Machine-learning estimates, not calculations

Calculations on a cubic LuRh2(100)/orthorhombic Ir2Si(010) stack with ML-estimated r2SCAN+rVV10 yield a work of separation W_sep of 4.14 J m⁻².
Calculations on C2/m NbAs2(001) on F-43m CdSe(110) with ML-estimated r2SCAN+rVV10 (remark: this method failed a lab check: work of separation) yield a work of separation W_sep of 1.27 J m⁻².
With ML-estimated r2SCAN+rVV10, we obtain for an orthorhombic W2C(101)/trigonal CaO2H2(0001) stack (remark: this method failed a lab check: work of separation) a work of separation W_sep of 0.9 J m⁻².
With ML-estimated r2SCAN+rVV10, we obtain for an orthorhombic HfSi2(010)/tetragonal SnF4(001) stack (remark: this method failed a lab check: work of separation) a work of separation W_sep of 2.35 J m⁻².
Calculations on P-3m1 PdTe2(0001) on P-31m CaSb2O6(10-11) with ML-estimated r2SCAN+rVV10 (remark: this method failed a lab check: work of separation) yield a work of separation W_sep of 0.44 J m⁻².
With ML-estimated r2SCAN+rVV10, we obtain for a bcc Cr(100)/orthorhombic SrSn(111) stack a work of separation W_sep of 1.59 J m⁻².
With ML-estimated r2SCAN+rVV10, we obtain for Pm-3m MgAg(100) on I41/a CaZnF4(101) (remark: this method failed a lab check: work of separation) a work of separation W_sep of 1.73 J m⁻².
Calculations on a hexagonal TiB2(10-11)/monoclinic CuAl(001) stack with ML-estimated r2SCAN+rVV10 yield a work of separation W_sep of 2.7 J m⁻².
Calculations on a β′-NbRu(101)/half-Heusler ZrCoBi(100) stack with ML-estimated r2SCAN+rVV10 (remark: this method failed a lab check: work of separation) yield a work of separation W_sep of 3.07 J m⁻².
Calculations on Fm-3m Pt(100) on P42/mnm TaO2(110) with ML-estimated r2SCAN+rVV10 yield a work of separation W_sep of 2.36 J m⁻².
With ML-estimated r2SCAN+rVV10, we obtain for P42/mnm TiO2(100) on P-3m1 CaMg2N2(0001) a work of separation W_sep of 1.05 J m⁻².
With ML-estimated r2SCAN+rVV10, we obtain for a rhombohedral PdCoO2(01-15)/FeB-type ZrGe(010) stack a work of separation W_sep of 3.61 J m⁻².
With ML-estimated r2SCAN+rVV10, we obtain for a half-Heusler LiAlSi(110)/tetragonal La2O2Te(103) stack a work of separation W_sep of 0.86 J m⁻².
Calculations on an orthorhombic AlTaO4(010)/orthorhombic Ca2Si(100) stack with ML-estimated r2SCAN+rVV10 yield a work of separation W_sep of 1.35 J m⁻².
Calculations on a tetragonal Y2BiO2(101)/cubic CoGa(110) stack with ML-estimated r2SCAN+rVV10 yield a work of separation W_sep of 1.37 J m⁻².
With ML-estimated r2SCAN+rVV10, we obtain for a cubic BaTe(100)/cubic CeO2(110) stack a work of separation W_sep of 0.59 J m⁻².
With ML-estimated r2SCAN+rVV10, we obtain for a monoclinic HfZrO4(10-2) [ferroelectric hafnia (210)]/trigonal GaPO4(10-10) stack a work of separation W_sep of 1.44 J m⁻².
Calculations on a fcc Au(111)/B2 VTc(111) stack with ML-estimated r2SCAN+rVV10 yield a work of separation W_sep of 3.26 J m⁻².
Calculations on a fcc Au(111)/cubic LaNi2(111) stack with ML-estimated r2SCAN+rVV10 yield a work of separation W_sep of 2.81 J m⁻².
Calculations on a cubic LiZn(110)/tetragonal InGaAs2(100) [zincblende (110)] stack with ML-estimated r2SCAN+rVV10 (remark: this method failed a lab check: work of separation) yield a work of separation W_sep of 1.74 J m⁻².
Calculations on an orthorhombic Pd7Se4(010)/rhombohedral CaCN2(01-12) stack with ML-estimated r2SCAN+rVV10 (remark: this method failed a lab check: work of separation) yield a work of separation W_sep of 0.89 J m⁻².
With ML-estimated r2SCAN+rVV10, we obtain for a tetragonal Ba2ZrO4(001)/orthorhombic SiSe2(110) stack a work of separation W_sep of 0.24 J m⁻².
With ML-estimated r2SCAN+rVV10, we obtain for Pnnm Ti2Se(110) on Pnma Pt2Ge3(100) a work of separation W_sep of 3.47 J m⁻².
With ML-estimated r2SCAN+rVV10, we obtain for the interface between Al3Sc(111) and Al2O3(100) (β-gallia type) (remark: this method failed a lab check: a work of adhesion's change between two substrates) a work of separation W_sep of 0.45 J m⁻².